Surrogate-model predictions

{"formula": "zinc-blende SiGe", "case": "interstitial Ni with Ga on the Si sublattice as its nearest neighbour, an ordered alloy", "xc": "surrogate HSE06", "charge-conserving binding energy for Ga_Si(-1) + Ni_i(+1) → Ga_Si–Ni_i(0) [eV]": 0.45}
{"formula": "wurtzite AlN", "case": "Si_Al substitution next to a W_Al substitution", "xc": "ML-HSE06", "binding energy (positive if they attract) (Si_Al(+1) + W_Al(0) → Si_Al–W_Al(+1)) [eV]": 0.17}
{"formula": "cassiterite (tin dioxide)", "case": "vanadium interstitial neighboring a magnesium atom occupying a tin lattice site", "xc": "ML-predicted HSE", "binding energy (positive if they attract) (Fermi level at mid-gap) [eV]": 3.7}
{"formula": "wurtzite GaN", "case": "Y-on-Ga substitution and substitutional Be on the Ga site on neighbouring sites", "xc": "ML-HSE06", "binding energy (Fermi level at the valence band's top) [eV]": 0.36}
{"formula": "monoclinic HfO2", "case": "vacancy of O next to interstitial Be", "xc": "ML-estimated HSE06", "binding energy with the Fermi level at the host's own trapped hole's level [eV]": -0.74}
{"formula": "diamond cubic Si", "sg": "Fd-3m", "case": "single Si interstitial adjacent to Pt occupying one Si site", "xc": "ML-HSE06", "binding energy of the complex formed via Pt_Si(0) + Si_i(0) → Pt_Si–Si_i(0) [eV]": 2.51}
{"formula": "β-Si3N4", "case": "Y in place of one Si atom paired with an extra, interstitial O atom", "xc": "ML-HSE06", "binding energy associated with Y_Si(-1) + O_i(0) → Y_Si–O_i(-1) [eV]": 1.01}
{"formula": "α-Al2O3", "sg": "R-3c", "case": "Na at an Al site beside a Fe atom occupying an Al site", "xc": "surrogate HSE06", "pair binding energy at total charge +1 [eV]": 0.94}
{"formula": "bixbyite In2O3", "case": "pair made of the vanadium interstitial and the Cu interstitial", "xc": "surrogate HSE", "binding energy of the complex (energy released on pairing) for Fermi energy at the conduction band edge [eV]": 0.39}
{"formula": "HfZrO4", "sg": "Pc", "case": "B replacing a Zr atom paired with a Ge_Zr substitution, an ordered alloy", "xc": "ML-predicted HSE06", "reaction energy gain for B_Zr(0) + Ge_Zr(0) → B_Zr–Ge_Zr(0) [eV]": 0.54}
{"formula": "zinc-blende GaAs", "sg": "F-43m", "case": "first-neighbour pair formed by C at a site normally held by Ga and Ga occupying one As site", "xc": "estimated HSE06", "neutral-state association energy [eV]": 2.26}
{"formula": "zinc-blende AlAs", "case": "carbon at an aluminum site paired with niobium substituting for aluminum", "xc": "ML-HSE06", "reaction energy gain for C_Al(+1) + Nb_Al(0) → C_Al–Nb_Al(+1) [eV]": 0.37}
{"formula": "InGaZnO4", "sg": "P2/m", "case": "V_Ga defect as a nearest neighbour of Hf occupying one Zn site, an ordered alloy", "xc": "ML-HSE06", "binding energy (positive if they attract) (Hf_Zn(+2) + v_Ga(-2) → Hf_Zn–v_Ga(0)) [eV]": 1.93}
{"formula": "zircon-type HfSiO4", "case": "nearest-neighbour configuration of a single Na atom replacing Hf and Sc substituting for Hf", "xc": "ML-predicted HSE06", "pair binding energy at total charge +1 [eV]": 0.45}
{"formula": "MgO", "sg": "Fm-3m", "case": "Te-on-O substitution immediately neighbouring the N_i defect", "xc": "ML-predicted HSE06", "complex binding energy for total charge 0 [eV]": 0.31}
{"formula": "diamond", "case": "Cl occupying one C site next to a single Mn atom replacing C", "xc": "ML-HSE06", "fixed-charge binding energy (q = +3) [eV]": 0.58}
{"formula": "2H-WS2", "sg": "P63/mmc", "case": "Sc on W's site next to Si on W's site", "xc": "ML-estimated HSE06", "Fermi-level-dependent binding energy at the conduction band's bottom [eV]": -1.32}
{"formula": "hexagonal BN", "case": "Ga_N-Si_B complex", "xc": "ML-estimated HSE06", "stabilization energy of the pair in Ga_N(-1) + Si_B(0) → Ga_N–Si_B(-1) [eV]": 2.69}
{"formula": "4H-SiC", "case": "Be interstitial next to an extra, interstitial O atom", "xc": "ML-predicted HSE06", "binding energy associated with Be_i(+2) + O_i(0) → Be_i–O_i(+2) [eV]": 1.47}
{"formula": "monoclinic Ga2O3", "case": "first-neighbour pair formed by the F_O substitutional defect and one Cr atom in an interstitial position", "xc": "ML-estimated HSE06", "binding energy evaluated at the host's own trapped hole's level [eV]": -1.11}
{"formula": "alpha-quartz SiO2", "case": "Sr_Si substitutional defect paired with Na at an interstitial site at nearest-neighbour distance", "xc": "ML-HSE06", "binding energy (positive if they attract) (Sr_Si(+1) + Na_i(+1) → Sr_Si–Na_i(+2)) [eV]": 0.26}
{"formula": "tetragonal SrTiO3", "case": "nearest-neighbour configuration of the Sc_Sr substitutional defect and Li on the Sr sublattice", "xc": "ML-predicted HSE06", "stabilization energy of the pair in Li_Sr(-1) + Sc_Sr(+1) → Li_Sr–Sc_Sr(0) [eV]": -0.04}
{"formula": "cubic BAs", "sg": "F-43m", "case": "S at an As site next to a V_B vacancy", "xc": "surrogate HSE06", "binding energy (positive if they attract) (S_As(+1) + v_B(-1) → S_As–v_B(0)) [eV]": 1.85}
{"formula": "α-Ge", "case": "S on Ge's site next to interstitial Ge", "xc": "ML-estimated HSE06", "binding energy in the neutral charge state [eV]": 1.35}
{"formula": "sinoite (Si2N2O)", "case": "nearest-neighbour configuration of P on the O sublattice and Ga occupying one Si site", "xc": "surrogate HSE06", "stabilization energy of the pair in Ga_Si(-1) + P_O(0) → Ga_Si–P_O(-1) [eV]": 0.18}
{"formula": "cubic ZnTe", "case": "complex of Zr at a Zn site and a Mn interstitial", "xc": "ML-estimated HSE06", "binding energy of the neutral pair [eV]": 0.56}
{"formula": "zinc-blende ZnSe", "case": "single Cu interstitial as a nearest neighbour of the V_Se defect", "xc": "estimated HSE06", "pair binding energy (v_Se(0) + Cu_i(-1) → v_Se–Cu_i(-1)) [eV]": 1.57}
{"formula": "rhombohedral LaAlO3", "case": "vacancy on the Al sublattice and the Al monovacancy on neighbouring sites", "xc": "ML-estimated HSE06", "binding energy (positive if they attract) (v_Al(-1) + v_Al(-1) → v_Al–v_Al(-2)) [eV]": 0.99}
{"formula": "cubic GaSb", "case": "Cl_i defect adjacent to one Zn atom in place of a host Ga atom", "xc": "ML-estimated HSE06", "pair binding energy for a Fermi level at the conduction band's bottom [eV]": -0.14}
{"formula": "wurtzite ZnO", "case": "first-neighbour pair formed by a single Zn interstitial and interstitial F", "xc": "ML-HSE06", "equilibrium binding energy at the valence band's top [eV]": 0.56}
{"formula": "zinc-blende CdTe", "sg": "F-43m", "case": "Fe interstitial directly beside Ti on the Cd sublattice", "xc": "estimated HSE06", "binding energy (attraction positive) for Ti_Cd(+1) + Fe_i(+1) → Ti_Cd–Fe_i(+2) [eV]": 0.12}